Compound; Space group; Functional; Result
O6P4S(001) surface; P21/c, No. 14; ML-r2SCAN+rVV10; valence band maximum below the vacuum level 6.70 eV
Cu3Au(111) on a corundum-structured In2O3(01−12) substrate; -; ML-r2SCAN+rVV10 with HSE06 band edges; φBn 0.06 eV
CsGaS2 (cesium gallium sulfide); C2, No. 5; ML-r2SCAN meta-GGA; formation energy from the elements -1.25 eV/atom
Au3F3GeO5; Cmmm, No. 65; ML-r2SCAN meta-GGA; hole effective mass mh* 2.20 m_e